- Sr3ZnTiO6 (R-3c, #167), 300 K: ML-r2SCAN+U isotopically pure lattice thermal conductivity 2.4 W/(m K)
- La2MgSnO6 (P21/c), at 300 K: ML-r2SCAN isotopically pure lattice thermal conductivity 5 W/(m K)
- YHO (F-43m), at 300 K: ML-r2SCAN isotopically pure lattice thermal conductivity 34 W/(m K)
- Nd4Al2O9 (P21/c), at 300 K: ML-r2SCAN isotopically pure lattice thermal conductivity 2.4 W/(m K)
- In2AlAsP2 (I-4m2), at 300 K: ML-r2SCAN+rVV10 isotopically pure lattice thermal conductivity 27 W/(m K)
- Sr2La15TaMo7O48 (Cc, #9), 300 K: ML-r2SCAN isotopically pure lattice thermal conductivity 1.5 W/(m K)
- Mg5Te4Se (Immm, #71), 300 K: ML-r2SCAN+rVV10 isotopically pure lattice thermal conductivity 3.0 W/(m K)
- Gd2Mg2O5 (P-42_1c, #114), 300 K: ML-r2SCAN isotopically pure lattice thermal conductivity 4 W/(m K)